Estimated by a model fitted to DFT

## β-Ga2O3 in C2/m, complex of Al on the Ga sublattice and the Re_Ga substitutional defect at nearest-neighbour separation
estimated HSE06 results
binding energy (attraction positive) for Al_Ga(0) + Re_Ga(+2) → Al_Ga–Re_Ga(+2): -0.03 eV

## rutile (TiO2), single Cu interstitial in the first coordination shell of Zr on the Ti sublattice
ML-HSE06 results
binding energy of the complex formed via Zr_Ti(0) + Cu_i(0) → Zr_Ti–Cu_i(0): 0.01 eV

## h-BN in P63/mmc, single C interstitial adjacent to the Mg-on-B substitution
ML-predicted HSE06 results
binding energy for all-neutral constituents: 2.68 eV

## Si2N2O, -2 state of interstitially diffusing Te, orthorhombic
ML-r2SCAN results
activation energy for migration: 0.98 eV